Estimates for ideal, clean interfaces

[ML-predicted r2SCAN+rVV10] film of W(110) on orthorhombic perovskite-type NaTaO3(010) (remark: this method failed a lab check: a work of adhesion's change between two substrates): work of separation = 0.9 J/m²
[ML-predicted r2SCAN+rVV10] I4/mmm Pt2Si(112) on Pnnm PtGe2(010): work of separation = 2.4 J/m²
[ML-predicted r2SCAN+rVV10] Cu2O(110) [Pn-3m]/KBiS2(10-14) [R-3m] junction: work of separation = 1.3 J/m²
[ML-predicted r2SCAN+rVV10] LaRh2(111) [Fd-3m]/YbHg(111) [Pm-3m] junction: work of separation = 2.4 J/m²
[ML-predicted r2SCAN+rVV10] Pb(001) on ZnTiO3(0001) (ilmenite structure) (remark: this method failed a lab check: a work of adhesion's change between two substrates): work of separation = 0.6 J/m²
[ML-predicted r2SCAN+rVV10] LiZn(111) [Fd-3m]/Ba3SnO(111) [Pm-3m] junction: work of separation = 1 J/m²
[ML-predicted r2SCAN+rVV10] TaO2(100) [P4_2/mnm]/GeO2(10-10) [P3_121] junction (remark: this method failed a lab check: work of separation): work of separation = 2.7 J/m²
[ML-predicted r2SCAN+rVV10] Dy(10-11) [P6_3/mmc]/NbN(10-10) [P-6m2] junction: work of separation = 3.4 J/m²
[ML-predicted r2SCAN+rVV10] Ti5Se4(110) [I4/m]/NbPd3(001) [I4/mmm] junction: work of separation = 2.1 J/m²
[ML-predicted r2SCAN+rVV10] I4/mcm CuAl2(110) on I4/mcm Mo5Si3(110): work of separation = 3.3 J/m²
[ML-predicted r2SCAN+rVV10] HfRu(111) [Pm-3m]/K2Te(111) [Fm-3m] junction (remark: this method failed a lab check: work of separation): work of separation = 1 J/m²
[ML-predicted r2SCAN+rVV10] ThSe(100) [Fm-3m]/CuAu(110) [P4/mmm] junction: work of separation = 2.1 J/m²
[ML-predicted r2SCAN+rVV10] VTc(100) [Pm-3m]/ErMg(110) [Pm-3m] junction: work of separation = 3.6 J/m²
[ML-predicted r2SCAN+rVV10] InTe(110) [Fm-3m]/ZrH2(101) [I4/mmm] junction: work of separation = 1.2 J/m²
[ML-predicted r2SCAN+rVV10] InTe(111) [Fm-3m]/NiSi2(110) [Fm-3m] junction: work of separation = 1.2 J/m²
[ML-predicted r2SCAN+rVV10] film of Be(0001) on Sr-terminated cubic perovskite-type SrVO3(001) (remark: this method has passed no lab check, and failed one on pairs that react): work of separation = 1.1 J/m²
[ML-predicted r2SCAN+rVV10] Ir2P(110) [Fm-3m]/Ni2In3(01-11) [P-3m1] junction: work of separation = 2.7 J/m²
[ML-predicted r2SCAN+rVV10] Cu3PSe4(110) [Pmn2_1]/Cu2HgSiS4(110) [Pmn2_1] junction: work of separation = 0.7 J/m²
[ML-predicted r2SCAN+rVV10] P63/mmc Tc(0001) on P-62m Pd2Ge(10-10): work of separation = 3.6 J/m²
[ML-predicted r2SCAN+rVV10] Fm-3m ScB12(111) on Im-3m Li(110): work of separation = 3.7 J/m²
[ML-predicted r2SCAN+rVV10] MgB4(100) [Pnma]/GaSb(111)B [F-43m] junction: work of separation = 1.1 J/m²
[ML-predicted r2SCAN+rVV10] MgV2O6(10-1) [C2/m]/Ag2SiO3(001) [P2_12_12_1] junction: work of separation = 0.6 J/m²
[ML-predicted r2SCAN+rVV10] TmAu(110) [Pm-3m]/PbTiO3(110) [Pm-3m] junction (remark: this method failed a lab check: work of separation): work of separation = 2.3 J/m²
[ML-predicted r2SCAN+rVV10] P6/mmm YB2(10-11) on Pm-3m Ni3Si(100): work of separation = 4.2 J/m²
[ML-predicted r2SCAN+rVV10] NbP(103) [I4_1md]/Mo2B(211) [I4/mcm] junction: work of separation = 3.8 J/m²
[ML-predicted r2SCAN+rVV10] ScSb(100) [Fm-3m]/Cu3Al(001) [Pmmn] junction: work of separation = 1.8 J/m²
[ML-predicted r2SCAN+rVV10] Bi4Se3(0001) [R-3m]/Ge2Sb2Te5(0001) [P-3m1] junction (remark: this method failed a lab check: work of separation): work of separation = 0.4 J/m²
[ML-predicted r2SCAN+rVV10] TaSi2(10-10) [P6_422]/Al(111) [Fm-3m] junction: work of separation = 2.8 J/m²
[ML-predicted r2SCAN+rVV10] PbO(100) [Pbcm]/AlPO4(10-10) [P3_121] junction: work of separation = 0.4 J/m²
[ML-predicted r2SCAN+rVV10] LaZn(100) [Pm-3m]/TiRu(110) [Pm-3m] junction: work of separation = 3.2 J/m²
[ML-predicted r2SCAN+rVV10] AuI(001) [P4_2/ncm]/NaCl(100) [Fm-3m] junction: work of separation = 0.2 J/m²
[ML-predicted r2SCAN+rVV10] HfRu(110) [Pm-3m]/TiO2(100) [P4_2/mnm] junction (remark: this method failed a lab check: work of separation): work of separation = 2.1 J/m²